# Approximate values from a learned model for real and hypothetical materials (not calculations)

Compound & Symmetry & Case & Theory & Result \\
\hline
RbLi3(O2)2 & C2/m & - & ML-hybrid DFT (HSE06) & double refraction 0.10 \\
Ba$_{5}$P$_{2}$O$_{2}$ & Fmmm, No. 69 & - & ML-r2SCAN+rVV10 & elastic modulus c$_{33}$ 56 GPa \\
PbCd$_{2}$Br$_{6}$ & P-31m, No. 162 & - & ML-r2SCAN+U+rVV10 shifted to the HSE06 gap & α$_{dir}$(589 nm) 0 per μm \\
Bi$_{2}$LuO$_{4}$Cl (102) surface & P4/mmm, No. 123 & from the bulk band edges & ML-DFT (r2SCAN) & CBM depth below vacuum 4.1 eV \\
Pd$_{2}$Cr$_{5}$O$_{6}$ & I4/mcm, No. 140 & - & ML-DFT (r2SCAN) & DOS at E$_{F}$ with SOC 0.27 per eV per atom \\
Cu$_{2}$Co$_{3}$Ca$_{3}$As$_{4}$P$_{2}$ & P-3m1, No. 164 & - & ML-DFT (r2SCAN) & ρ$_{0λ}$ product 24 ×10⁻¹⁶ Ω m² \\
Sc$_{2}$CuAgO$_{4}$ & P-6m2, No. 187 & absolute temperature 300 K & ML-DFT (r2SCAN) & median mean free path Λ of thermal energy carriers 59 nm \\
OsBa$_{2}$Rb$_{2}$O$_{6}$ & R32, No. 155 & - & ML-r2SCAN shifted to the HSE06 gap & estimated absorption threshold measured from the band-gap energy 0.05 eV \\